Values estimated by a neural network for materials that may not exist (not calculations).

Ge/Al0.6875Ga0.3125As0.9375P0.0625 on GaAs(001) by ML-HSE06 + SOC (remark: this method failed a lab check) → electron barrier from the first layer into the second 0.14 eV
In0.3125Ga0.6875As/In0.1875Al0.8125P on GaAs(001) by ML-HSE06 + SOC (remark: this method failed a lab check) → electron barrier from the first layer into the second 0.17 eV
Al$_x$Ga$_{1-x}$As (x = 0.4375)/Al$_x$Ga$_{1-x}$P (x = 0.3125) heterojunction on GaAs(110) by ML-HSE06 + SOC (remark: this method failed a lab check) → electron barrier from the first layer into the second -0.26 eV
ZnS$_{0.3125}$Se$_{0.1875}$Te$_{0.5}$/In$_x$Ga$_{1-x}$As (x = 0.0625) heterojunction on GaAs(001) by ML-HSE06 + SOC (remark: this method failed a lab check) → electron barrier from the first layer into the second -0.51 eV
silicon/Si$_{1-x}$Ge$_x$ (x = 0.9375) heterojunction on InP(001) by ML-HSE06 + SOC (remark: this method failed a lab check) → electron barrier from the first layer into the second 0.44 eV
Al$_{0.75}$Ga$_{0.25}$As$_{0.625}$Sb$_{0.375}$/In$_x$Al$_{1-x}$As (x = 0.5) heterojunction on In$_{0.5}$Al$_{0.5}$As(110) by ML-HSE06 + SOC (remark: this method failed a lab check) → electron barrier from the first layer into the second -0.44 eV
AlAs0.5625Sb0.4375/InP on InAs(001) by ML-HSE06 + SOC (remark: this method failed a lab check) → electron barrier from the first layer into the second -0.57 eV
In$_x$Ga$_{1-x}$Sb (x = 0.875)/indium antimonide heterojunction on MgTe(110) by ML-HSE06 + SOC (remark: this method failed a lab check) → electron barrier from the first layer into the second 0.07 eV
In$_x$Ga$_{1-x}$As (x = 0.8125)/In$_{0.5}$Al$_{0.5}$As$_{0.9375}$Sb$_{0.0625}$ heterojunction on AlSb(001) by ML-HSE06 + SOC (remark: this method failed a lab check) → electron barrier from the first layer into the second 0.58 eV
Zn$_x$Cd$_{1-x}$Se (x = 0.875)/In$_x$Ga$_{1-x}$P (x = 0.875) heterojunction on In$_{0.25}$Al$_{0.75}$As(001) by ML-HSE06 + SOC (remark: this method failed a lab check) → electron barrier from the first layer into the second -0.17 eV
Zn0.125Cd0.8125Mg0.0625Se/InAs0.75P0.25 on InP(001) by ML-HSE06 + SOC (remark: this method failed a lab check) → electron barrier from the first layer into the second -0.15 eV
Al$_x$Ga$_{1-x}$As (x = 0.625)/Al$_{0.3125}$Ga$_{0.6875}$As$_{0.875}$P$_{0.125}$ heterojunction on GaAs(001) by ML-HSE06 + SOC (remark: this method failed a lab check) → electron barrier from the first layer into the second 0.00 eV
In$_{0.3125}$Ga$_{0.6875}$As$_{0.5625}$Sb$_{0.4375}$/In$_x$Al$_{1-x}$P (x = 0.6875) heterojunction on GaSb(110) by ML-HSE06 + SOC (remark: this method failed a lab check) → electron barrier from the first layer into the second 0.27 eV
GaAs0.5625Sb0.4375/Al0.9375Ga0.0625As0.375P0.625 on In0.25Al0.75P(001) by ML-HSE06 + SOC (remark: this method failed a lab check) → electron barrier from the first layer into the second -0.31 eV
In$_x$Al$_{1-x}$As (x = 0.375)/Hg$_{0.0625}$Mg$_{0.25}$Cd$_{0.6875}$S$_{0.0625}$Se$_{0.9375}$ heterojunction on InP(001) by ML-HSE06 + SOC (remark: this method failed a lab check) → electron barrier from the first layer into the second -0.66 eV
In$_{0.5}$Ga$_{0.5}$As$_{0.9375}$Sb$_{0.0625}$/indium phosphide heterojunction on InP(001) by ML-HSE06 + SOC (remark: this method failed a lab check) → electron barrier from the first layer into the second 0.31 eV
In$_{0.4375}$Al$_{0.5625}$As$_{0.8125}$P$_{0.1875}$/In$_x$Ga$_{1-x}$As (x = 0.6875) heterojunction on InAs$_{0.0625}$P$_{0.9375}$(110) by ML-HSE06 + SOC (remark: this method failed a lab check) → electron barrier from the first layer into the second -0.66 eV
MgS0.375Te0.625/Al0.9375Ga0.0625Sb on GaSb(001) by ML-HSE06 + SOC (remark: this method failed a lab check) → electron barrier from the first layer into the second 0.07 eV
In0.375Ga0.625As0.125Sb0.875/In0.1875Al0.8125Sb on In0.875Ga0.125As(001) by ML-HSE06 + SOC (remark: this method failed a lab check) → electron barrier from the first layer into the second 0.52 eV
indium phosphide/GaAs$_{1-x}$Sb$_x$ (x = 0.125) heterojunction on In$_{0.375}$Ga$_{0.625}$As(001) by ML-HSE06 + SOC (remark: this method failed a lab check) → electron barrier from the first layer into the second -0.06 eV
In$_x$Al$_{1-x}$P (x = 0.375)/Al$_x$Ga$_{1-x}$P (x = 0.25) heterojunction on Al$_{0.625}$Ga$_{0.375}$As(001) by ML-HSE06 + SOC (remark: this method failed a lab check) → electron barrier from the first layer into the second -0.06 eV
In$_x$Al$_{1-x}$As (x = 0.1875)/In$_x$Ga$_{1-x}$As (x = 0.1875) heterojunction on In$_{0.5}$Al$_{0.5}$As(001) by ML-HSE06 + SOC (remark: this method failed a lab check) → electron barrier from the first layer into the second -0.66 eV
In0.0625Al0.75Ga0.1875N/In0.125Al0.875N on Al0.5Ga0.5N(10−10) by ML-HSE06 + SOC (remark: this method failed a lab check) → electron barrier from the first layer into the second -0.10 eV
In$_x$Ga$_{1-x}$P (x = 0.75)/In$_x$Al$_{1-x}$As (x = 0.5) heterojunction on Al$_{0.8125}$Ga$_{0.1875}$As(001) by ML-HSE06 + SOC (remark: this method failed a lab check) → electron barrier from the first layer into the second 0.19 eV